About these data: all values are estimated by a machine-learned model of the named method and are neither calculated nor measured. Some random noise has been added.

For the vacancy-centred Be2BiV cluster in Si (remark: all defects neutral), the total binding energy at the surrogate hybrid DFT (HSE06) level of theory is 5.81 eV.
For Re(Ge)–Ru(i) in α-germanium, the surrogate hybrid DFT (HSE06) complex binding energy for neutral defects (energy released on pairing) is 2.2 eV.
Going by surrogate hybrid DFT (HSE06), the complex binding energy (neutral pair from neutral constituents, > 0 is attractive) for Al on Si's site next to Ca on Ge's site in zinc-blende SiGe (F-43m, an ordered alloy) should be 0.9 eV.
As for an extra H atom between lattice sites added to a monovacancy with two Mg substituted in its first shell in diamond-cubic Ge (Fd-3m) (remark: all defects neutral), the stepwise interstitial binding energy with surrogate hybrid DFT (HSE06) comes out at about 1.75 eV.
The value we adopt for the surrogate hybrid DFT (HSE06) pairing energy (positive = bound) for neutral defects of Fe on Ge's site next to Li on Ge's site in diamond-cubic Ge (Fd-3m) is about 1.30 eV.
According to surrogate hybrid DFT (HSE06), the binding energy of the complex for neutral pair from neutral constituents (positive means attraction) for the Al_{Si}–Ca_{Ge} center in zinc-blende Si0.5Ge0.5 (chemically ordered alloy) equals 1.0 eV.
As for the complex formed by interstitial Mn and Zr replacing Si (Mn<sub>i</sub>–Zr<sub>Si</sub>) in zinc-blende SiGe (ordered alloy phase), the pair binding energy (isolated defects minus complex) for neutral pair from neutral constituents with surrogate hybrid DFT (HSE06) comes out at about 1.05 eV.
Estimated trapping energy (energy released when the neutral cluster binds one more neutral interstitial) for a cluster of one In substituted next to a vacancy in diamond cubic Si (Fd-3m) with an extra Al atom between lattice sites attached (surrogate hybrid DFT (HSE06)): about 4.14 eV.
In the surrogate hybrid DFT (HSE06) description of interstitial Pt next to interstitial W in diamond-cubic Ge (Fd-3m), the E$_b$ (neutral pair from neutral constituents, energy released on pairing) is 1.0 eV.
